Compound, Symmetry, System, Functional, Remark, Result
La4AgSnO, C2/c, -, ML-r²SCAN, -, predicted VBM–CBM gap 0.00 eV
InGaAs (In fraction 0.9375)/ZnMgTe (Zn fraction 0.75) heterojunction (substrate: GaP(001)), -, -, ML-HSE06 + SOC, this method failed a lab check, valence band offset (In0.9375Ga0.0625As relative to Zn0.75Mg0.25Te) 0.10 eV
SrRu2CO8, #193, N substituting for O (N_O), "an ML model of the study of a defect (r2SCAN, against HSE06's band edges)", further charges may be stable, "defect formation energy (DFE) with EF at the center of the band gap, under defect-favoring growth conditions 3.16 eV"
Fr2Tl3F5, #12, -, ML-HSE, -, electronic part of the relative permittivity (εel) 3.14